Machine-learning estimates, not calculations

estimated HSE06 run on m-ZrO2, Na on Zr's site next to a vacancy of O (remark: shallow levels aren't counted) finished: ε(+2/+1) above the valence band maximum = 0.43 eV